Neither calculated nor measured, every value below is a machine-learned model's estimate of what the named method would find. Some random noise has been added.

In ML-predicted HSE, the binding energy (positive if they attract) (between neutral defects) associated with Pd replacing Ga adjacent to Al replacing Ga (Pd_Ga–Al_Ga) in zinc blende GaP (No. 216) is 0.18 eV.
Method: ML-predicted HSE; property: pairing energy (neutral defects, positive = bound); structure: manganese at an interstitial site paired with substitutional nitrogen on the oxygen site in baddeleyite (zirconium(IV) oxide); value: about 3.6 eV.
Density functional theory with ML-predicted HSE puts the binding energy (positive if they attract) (between neutral defects) for Cl on Te's site next to Na on Cd's site in zinc-blende CdTe (F-43m) at 2.23 eV.
For the binding energy of the complex for neutral pair from neutral constituents (positive if bound) for the (H_{i}–Cu_{Hf}) defect complex in ordered Hf0.5Zr0.5O2 (#7, an ordered alloy), the ML-predicted HSE value is 4.68 eV.
According to ML-predicted HSE, the pairing energy (isolated defects minus complex) for neutral defects for a complex of Ta at an interstitial site and an O vacancy defect in rutile titanium(IV) oxide equals -0.8 eV.
At the ML-predicted HSE level, the binding energy Eb for neutral pair from neutral constituents (energy cost of separating the pair) for a vacancy of Ga next to vanadium on Ga's site in zinc-blende GaP (F-43m) is 2.4 eV.
Using ML-predicted HSE, we find that the binding energy of the complex (positive = bound) for neutral defects for a W<sub>Si</sub>-H<sub>C</sub> pair in 4H-carborundum (P6<sub>3</sub>mc) is 2.4 eV.
For the (In_Si–Ag_Si) defect complex in 4H-silicon carbide (P6_3mc), the ML-predicted HSE E_b (> 0 is attractive) for neutral pair from neutral constituents is about 0.2 eV.
